ML-r2SCAN gives weberite strontium pyroantimonate (remark: without LO-TO splitting) a highest zone-center phonon of 795 cm⁻¹. ML-r2SCAN predicts that ThHf6ZrO16 in P-42m (remark: without LO-TO splitting) has a highest zone-center phonon of 730 cm⁻¹. ML-r2SCAN+U predicts that Li3CaTa2(ClO4)3 in C2/c (remark: without LO-TO splitting) has a highest zone-center phonon of 1005 cm⁻¹. ML-r2SCAN predicts that Ba2Cu(LaO3)2 in C2/m (remark: without LO-TO splitting) has a highest zone-center phonon of 551 cm⁻¹. ML-r2SCAN+rVV10 gives ordered KCuSe0.5S0.5 in Amm2 (remark: without LO-TO splitting) a highest zone-center phonon of 357 cm⁻¹. ML-HSE06 gives Hf3GeC8O20 in I-4m2 (remark: without LO-TO splitting) a highest zone-center phonon of 1807 cm⁻¹. ML-r2SCAN predicts that CaPdP in P63/mmc (remark: without LO-TO splitting) has a highest zone-center phonon of 330 cm⁻¹. ML-r2SCAN gives CaSr2GaO4F in I4/mcm (remark: without LO-TO splitting) a highest zone-center phonon of 689 cm⁻¹.